Learned estimates of DFT results

Task: estimate the ML-r2SCAN result for a Pt3N gate electrode on amorphous ZrO2 (remark: a learned potential made the glass).
Answer: work of separation with slabs frozen at the interface geometry 1.68 J m-2

Task: estimate the ML-r2SCAN result for WTi3N6(112) surface in P4/nmm, No. 129.
Answer: workfunction 4.77 eV

Task: estimate the ML-r2SCAN result for Rh5ZrSc2B2(100) surface in P4/mbm, No. 127.
Answer: workfunction 4.10 eV

Task: estimate the ML-r2SCAN result for Cr in dilute solid solution in manganese (Mn) in Im-3m, No. 229.
Answer: heat of solution ΔH_sol from the pure element -0.11 eV